| crystal | symmetry | case | theory | remark | result |
|---|---|---|---|---|---|
| Ru3Sc2Ge4 | P1, No. 1 | - | ML-r²SCAN | - | estimated band gap 0.00 eV |
| cubic CdF2(111) on a hexagonal WC(10-10) substrate | - | - | ML-r²SCAN+rVV10 | this method failed a lab check | ideal work of separation 0.73 J/m^2 |
| Co2TaZr | Cmcm, No. 63 | (010) face | ML-RPBE | - | E_ads(H) from RPBE -0.73 eV |
| PdTe4S2Br2 | P-1, No. 2 | - | ML-r²SCAN+rVV10 | - | conduction-band effective mass 0.65 m0 |